Estimated by a model fitted to DFT

| Crystal | Theory | Remark | Result |
|---|---|---|---|
| Pt$_{2}$Si(112)/Na$_{2}$Se(111) interface | estimated r2SCAN+rVV10 | this method failed a lab check: work of separation | ideal work of separation (W$_{sep}$) 0.68 J m⁻² |
| LiTl(110)/SrHCl(001) interface | estimated r2SCAN+rVV10 | this method failed a lab check: work of separation | ideal work of separation (W$_{sep}$) 0.28 J m⁻² |
| LaB$_{6}$(111)/WC(10$\bar{1}$1) interface | estimated r2SCAN+rVV10 | - | ideal work of separation (W$_{sep}$) 3.04 J m⁻² |
| ZnTe(110)/CuInSe$_{2}$(101) interface | estimated r2SCAN+rVV10 | - | ideal work of separation (W$_{sep}$) 0.34 J m⁻² |
| W(110) bonded to Mg-terminated MgB$_{2}$(0001) | estimated r2SCAN+rVV10 | this method has passed no lab check, and failed one on pairs that react | separation work 3.17 J m⁻² |
| Mn$_{3}$Ga(001)/Ni$_{2}$Si(001) interface | estimated r2SCAN+rVV10 | - | ideal work of separation (W$_{sep}$) 3.92 J m⁻² |
| NiAl(110) bonded to MgO(110) | estimated r2SCAN+rVV10 | this method failed a lab check: a work of adhesion's change between two substrates | separation work 1.98 J m⁻² |
| Pnnm Pd2B(010) on P42/mnm Bi2MgO6(100) | estimated r2SCAN+rVV10 | this method failed a lab check: work of separation | ideal work of separation (W$_{sep}$) 4.47 J m⁻² |
| P4/mmm CuAu(001) on R-3c GaF3(10-14) | estimated r2SCAN+rVV10 | this method failed a lab check: work of separation | ideal work of separation (W$_{sep}$) 1.11 J m⁻² |
| ZrSi(001)/CaGeN$_{2}$(100) interface | estimated r2SCAN+rVV10 | this method failed a lab check: work of separation | ideal work of separation (W$_{sep}$) 2.67 J m⁻² |
| I41/amd YSi2(001) on Cmce Ga(001) | estimated r2SCAN+rVV10 | - | ideal work of separation (W$_{sep}$) 1.45 J m⁻² |
| F-43m GaAs(111)B on R-3m KDyS2(0001) | estimated r2SCAN+rVV10 | - | ideal work of separation (W$_{sep}$) 0.64 J m⁻² |
| W$_{2}$C(010)/LiPb(10$\bar{1}$1) interface | estimated r2SCAN+rVV10 | - | ideal work of separation (W$_{sep}$) 2.6 J m⁻² |
| I4/mcm Nb5Ge3(101) on Im-3m W(110) | estimated r2SCAN+rVV10 | - | ideal work of separation (W$_{sep}$) 4.71 J m⁻² |
| SrF$_{2}$(111)/Mg$_{3}$Sb$_{2}$(0001) interface | estimated r2SCAN+rVV10 | - | ideal work of separation (W$_{sep}$) 0.51 J m⁻² |
| Al(111)/MnAs(10$\bar{1}$0) interface | estimated r2SCAN+rVV10 | - | ideal work of separation (W$_{sep}$) 1.36 J m⁻² |
| Nb$_{2}$B$_{3}$(010)/cubic La$_{2}$O$_{3}$(110) interface | estimated r2SCAN+rVV10 | this method failed a lab check: work of separation | ideal work of separation (W$_{sep}$) 1.55 J m⁻² |
| Cu$_{3}$Au(111) bonded to layered boron nitride-structured BN(0001) | estimated r2SCAN+rVV10 | this method failed its lab check | separation work 0.47 J m⁻² |
| MgCu$_{2}$(111)/TiSe$_{2}$(0001) interface | estimated r2SCAN+rVV10 | - | ideal work of separation (W$_{sep}$) 1.24 J m⁻² |
| Mg(0001) on NaCl(001) (rock salt structure) | estimated r2SCAN+rVV10 | this method failed a lab check: a work of adhesion's change between two substrates | separation work 0.2 J m⁻² |
| Sc$_{3}$InN(100)/Ti$_{2}$C(111) interface | estimated r2SCAN+rVV10 | - | ideal work of separation (W$_{sep}$) 3.24 J m⁻² |
| HfN(100)/Ag$_{2}$F(10$\bar{1}$0) interface | estimated r2SCAN+rVV10 | - | ideal work of separation (W$_{sep}$) 2.63 J m⁻² |
| Ba(110) bonded to YOF(0001) | estimated r2SCAN+rVV10 | this method failed a lab check: a work of adhesion's change between two substrates | separation work 0.53 J m⁻² |
| InSb(110)/PrAlO$_{3}$(10$\bar{1}$4) interface | estimated r2SCAN+rVV10 | - | ideal work of separation (W$_{sep}$) 0.52 J m⁻² |
| P212121 BaGeO3(001) on C2/c SrGa4O7(100) | estimated r2SCAN+rVV10 | - | ideal work of separation (W$_{sep}$) 1.48 J m⁻² |
| NbFeSb(110)/SrMg$_{2}$Bi$_{2}$(0001) interface | estimated r2SCAN+rVV10 | - | ideal work of separation (W$_{sep}$) 1.4 J m⁻² |
| HfTe$_{3}$(001)/BaB$_{2}$Se$_{6}$(001) interface | estimated r2SCAN+rVV10 | this method failed a lab check: work of separation | ideal work of separation (W$_{sep}$) 0.28 J m⁻² |
| PtCoO$_{2}$(01$\bar{1}$2)/NiSi(001) interface | estimated r2SCAN+rVV10 | - | ideal work of separation (W$_{sep}$) 2.59 J m⁻² |
| Na$_{2}$O(111)/trigonal La$_{2}$O$_{3}$(01$\bar{1}$1) interface | estimated r2SCAN+rVV10 | - | ideal work of separation (W$_{sep}$) 0.71 J m⁻² |
| CuAu$_{3}$(100)/Ca(100) interface | estimated r2SCAN+rVV10 | - | ideal work of separation (W$_{sep}$) 3.01 J m⁻² |
| Ca(111)/SrF$_{2}$(111) interface | estimated r2SCAN+rVV10 | this method failed a lab check: work of separation | ideal work of separation (W$_{sep}$) 0.81 J m⁻² |
| Pt(111)/Sr$_{3}$P$_{2}$O$_{8}$(01$\bar{1}$2) interface | estimated r2SCAN+rVV10 | this method failed a lab check: work of separation | ideal work of separation (W$_{sep}$) 0.88 J m⁻² |